Rough figures, taken from calculations and perturbed at random

Formula & Symmetry & System & Theory & Result \\
\hline
monoclinic HfO2 & - & nearest-neighbour configuration of the Lu_Hf substitutional defect and Nb occupying one Hf site & approximate HSE06 & binding energy (positive if they attract) (Lu_Hf(0) + Nb_Hf(+1) → Lu_Hf–Nb_Hf(+1)) 0.66 eV \\
HfZrO4 & Pc & W_Hf substitutional defect immediately neighbouring an extra O atom between lattice sites, an ordered alloy & approximate HSE06 & E(0/-1) − E_VBM 3.88 eV \\